Estimated by a model fitted to DFT

Ge in Fd-3m, Br migration by the interstitial mechanism, diamond-cubic, charge -1; ML-estimated hybrid DFT (HSE06); migration barrier: 1.25 eV
orthorhombic YF₃, tin hopping between interstitial positions, 4+ charge state; ML-predicted DFT (r2SCAN); migration barrier: 2.02 eV
BAs in F-43m, H migration by the interstitial mechanism, zinc-blende, charge +1; ML-DFT (r2SCAN); migration barrier: 0.74 eV
rutile SnO₂, tin-vacancy-assisted migration of tin-site lutetium, 5- charge state; surrogate hybrid DFT (HSE06); migration barrier: 3.1 eV
wurtzite GaN, germanium hopping between interstitial positions, neutral charge state; ML-estimated hybrid DFT (HSE06); migration barrier: 1.17 eV
bulk 2H-MoS₂, hydrogen hopping between interstitial positions, 1+ charge state; ML-DFT (r2SCAN); migration barrier: 0.55 eV
AlAs in F-43m, He migration by the interstitial mechanism, zinc-blende, charge +2; estimated DFT (r2SCAN); migration barrier: 0.93 eV
ZrO2 in P42/nmc, Ag migration by the interstitial mechanism, tetragonal, charge +1; ML-estimated DFT (r2SCAN); migration barrier: 1.63 eV
monoclinic HfO₂, ruthenium hopping between interstitial positions, 1+ charge state; estimated hybrid DFT (HSE06); migration barrier: 3.19 eV
zircon-type ZrSiO₄, lutetium hopping between interstitial positions, 3+ charge state; ML-DFT (r2SCAN); migration barrier: 0.94 eV
WSe2 in P63/mmc, S migration by the interstitial mechanism, bulk 2H, charge +2; estimated DFT (r2SCAN); migration barrier: 1.36 eV
zinc-blende GaAs, magnesium hopping between interstitial positions, neutral charge state; ML-predicted DFT (r2SCAN); migration barrier: 1.22 eV
θ-Al₂O₃, arsenic hopping between interstitial positions, 3+ charge state; ML-estimated hybrid DFT (HSE06); migration barrier: 1.1 eV
diamond-cubic Si, lutetium hopping between interstitial positions, 3+ charge state; ML-hybrid DFT (HSE06); migration barrier: 1.51 eV
ZnTe in F-43m, Mg migration by the interstitial mechanism, zinc-blende, charge 0; surrogate DFT (r2SCAN); migration barrier: 0.97 eV
wurtzite BeO, iron hopping between interstitial positions, 3+ charge state; ML-estimated hybrid DFT (HSE06); migration barrier: 1.87 eV